Rough figures, taken from calculations and perturbed at random

At the approximate HSE06 level, Ga on Al's site next to Li on Al's site in wurtzite AlN (P63mc) shows a transition level above valence band (+1/0) of 0.32 eV.
At the approximate HSE06 level, a pair made of a S substitutional on O and an interstitial F atom (S_O–Fᵢ) in m-HfO₂ (remark: S_O–F_i(+5) can rearrange into a lower defect; the host may rearrange around S_O–F_i(+5); S_O–F_i(+5) may not be converged; S_O–F_i(+3) can rearrange into a lower defect; S_O–F_i can rearrange into a lower defect; the host may rearrange around S_O–F_i(+3)) shows a transition level above valence band (+5/+3) of 1.48 eV.
According to approximate HSE06, a pair made of a Si substitutional on Ga and a Zn substitutional on Ga (Si_Ga–Zn_Ga) in zincblende GaAs has a binding energy (positive if they attract) (Fermi level at the valence band's top) of 0.2 eV.
According to approximate HSE06, a pair made of a B substitutional on C and a Cl substitutional on C (B_C–Cl_C) in 4H-SiC (P6₃mc, No. 186) has a binding energy (positive if they attract) (between neutral defects) of 2.43 eV.
According to approximate HSE06, C on Al's site next to interstitial O in α-Al2O3 (R-3c) has a transition level above valence band (+2/+1) of 1.62 eV.
According to approximate HSE06, B on Ga's site next to O on N's site in wurtzite GaN (P63mc) has a binding energy (positive if they attract) (between neutral defects) of 0.98 eV.
According to approximate HSE06, a pair made of a C substitutional on S and a N substitutional on S (C_S–N_S) in molybdenite (MoS₂) (P6₃/mmc, No. 194) has a binding energy (positive if they attract) (Fermi level at the conduction band's bottom) of 0.17 eV.
According to approximate HSE06, C on Si's site next to interstitial H in alpha-quartz SiO2 (P3221) has a binding energy (positive if they attract) (C_Si(0) + H_i(-1) → C_Si–H_i(-1)) of 1.83 eV.
At the approximate HSE06 level, a pair made of an Al substitutional on Zr and a Ta substitutional on Hf (Al_Zr–Ta_Hf) in ordered Hf₀.₅Zr₀.₅O₂ (Pc, No. 7) (an ordered alloy) shows a transition level above valence band (+1/0) of 0.99 eV.
According to approximate HSE06, a pair made of an O substitutional on N and a P substitutional on Si (O_N–P_Si) in β-Si₃N₄ has a transition level above valence band (+2/0) of 1.94 eV.
According to approximate HSE06, a pair made of substitutional Sn and an interstitial C atom (Sn_Si–Cᵢ) in diamond cubic Si (Fd3̄m, No. 227) has a binding energy (positive if they attract) (between neutral defects) of 0.29 eV.
According to approximate HSE06, a pair made of a Si substitutional on In and a Zn substitutional on In (Si_In–Zn_In) in c-In₂O₃ has a binding energy (positive if they attract) (between neutral defects) of 2.14 eV.